| Crystal | Symmetry | System | Functional | Remark | Result |
|---|---|---|---|---|---|
| Pd3Te8 | R-3 | (3-2-12) surface | ML-RPBE | - | DFT (RPBE) adsorption energy for H* 0.26 eV |
| Cs2CdS4 | I41/a | at 300 K | ML-r2SCAN | - | lattice thermal conductivity κ$_{l}$ in the absence of isotopic disorder 0.60 W/(m K) |
| CdGeAsP | I2$_{1}$2$_{1}$2$_{1}$ | In substitutional on Cd (InCd), under the most favorable growth conditions for the defect | ML-r²SCAN with HSE06 band edges | further charges may be stable | formation energy with the Fermi level at midgap 0.18 eV |
| YCa | Pm-3m | - | ML-r2SCAN | - | incompressibility 27.3 GPa |
| Ca2PdHfO6 | Fm-3m | - | ML-r²SCAN+rVV10 | - | incompressibility 188 GPa |
| Ca6Sr6TeSeS10 | C2/m | - | ML-r2SCAN | - | static k value 11.3 |
| LaCu$_{3}$Si | Cmcm | - | ML-r2SCAN | - | Drude plasma frequency 3.79 eV |
| Na2Sb2Se5 | P-1 | - | ML-r²SCAN+rVV10 | - | incompressibility 21.2 GPa |
| LiHfAu$_{4}$ | C2/m | (10$\bar{1}$) surface plane | ML-r2SCAN | - | surface energy σ 1.12 J m⁻² |
| Yb$_{2}$Y$_{3}$In$_{18}$Ag$_{18}$Hg$_{2}$ | P$\bar{4}$2$_{1}$m | - | ML-r2SCAN | - | predicted E$_{g}$ 0.00 eV |
| I4/mmm ZrH2(112) on F-43m ScAuSn(110) | - | - | ML-r²SCAN+rVV10 with HSE06 band edges | this method failed a lab check | Schottky barrier height for electrons 0.27 eV |
| AsO2Cl | Cc | - | ML-r2SCAN | - | optical dielectric constant 3.04 |
| In2O3 | Ia-3 | Cl on O's site, in the growth that favours it most | ML-r²SCAN with HSE06 band edges | further charges may be stable | formation energy with the Fermi level at midgap 0.30 eV |
| Yb$_{3}$Zn$_{3}$Bi$_{4}$ | P$\bar{3}$m1 | - | ML-r2SCAN | - | Drude plasma frequency 1.26 eV |
| Sc$_{5}$Ge$_{4}$Se$_{14}$ | P$\bar{1}$ | - | ML-r²SCAN+rVV10 | - | E$_{form}$ -1.16 eV/atom |
| BaCa(BO$_{3}$)F | Cm | at a temperature of 300 K | ML-r2SCAN | - | lattice thermal conductivity κ$_{l}$ in the absence of isotopic disorder 1.53 W/(m K) |